Formula  Symmetry  Case  Theory  Remark  (+/0) defect level above the top of the valence band [eV]
Sr2MgAs2  Cmc21  Au on Sr's site  ML-HSE  further charges may be stable  0.24
zirconium trisulfide  Cmcm, #63  F substituting for S (FS)  ML-HSE  further charges may be stable  1.68
hexagonal potassium antimonide  -  Mn substituting for Sb (MnSb)  ML-r2SCAN with HSE06 band edges  further charges may be stable  0.59
As2Ba  Pc, #7  Mn substituting for As (MnAs)  ML-HSE  further charges may be stable  0.18
Ga4Na9Te12Tl3  P63/mmc, #194  Te antisite on the Tl site (TeTl)  ML-r2SCAN+rVV10 with HSE06 band edges  further charges may be stable  0.59
CaMgSi  Pnma  La on Ca's site  ML-DD-RSH-CAM  further charges may be stable  0.22
HfO4Zn2  P4122, #91  O monovacancy (VO)  ML-DD-RSH-CAM  further charges may be stable  4.14
silicon carbide  R3m, #160  As substituting for Si (AsSi)  ML-HSE  further charges may be stable  2.77
As4Ga2GeHg  I-42m, #121  Ge antisite on the Ga site (GeGa)  ML-HSE  further charges may be stable  0.48
ordered Cd0.25Zn0.75Te  P-43m, #215  Fe substituting for Cd (FeCd)  ML-HSE  further charges may be stable  0.06
In4PbTe7  Pmn21, #31  Mg substituting for In (MgIn)  ML-r2SCAN with HSE06 band edges  further charges may be stable  0.16
Cd3SSe2  Cc, #9  F substituting for S (FS)  ML-DD-RSH-CAM  further charges may be stable  2.21
BaN2Zr  P4/nmm, #129  vanadium substituting for Zr  ML-HSE  further charges may be stable  1.22
C10H15N5O2  P-1  interstitial O  ML-r2SCAN with HSE06 band edges  further charges may be stable  0.54
ordered Ba1.5Sr1.5SbN  P63/mmc, #194  Te substituting for Sb (TeSb)  ML-HSE  further charges may be stable  1.32
CuKS  Pnma, #62  Mg substituting for Cu (MgCu)  ML-HSE  further charges may be stable  1.99
molybdenum ditelluride  P-6m2, #187  Nb substituting for Te (NbTe)  ML-r2SCAN+rVV10 with HSE06 band edges  further charges may be stable  0.34
PRbZn  P4/nmm, #129  Mn substituting for Zn (MnZn)  ML-DD-RSH-CAM  further charges may be stable  0.05
barium zirconate  R-3c, #167  C substituting for O (CO)  ML-r2SCAN with HSE06 band edges  further charges may be stable  2.74
Sr4Ti3SiO12  C2/c  interstitial O  ML-r2SCAN with HSE06 band edges  further charges may be stable  0.98
Al4BaS7  Pmn21, #31  Al antisite on the Ba site (AlBa)  ML-DD-RSH-CAM  further charges may be stable  2.49
strontium yttrium oxide  Fd-3m, #227  O monovacancy (VO)  ML-r2SCAN with HSE06 band edges  further charges may be stable  4.00
cadmium indium telluride  I-4, #82  Te antisite on the In site (TeIn)  ML-DD-RSH-CAM  further charges may be stable  0.80
Sc6TeO12  R-3  Sc vacancy  ML-HSE  further charges may be stable  1.59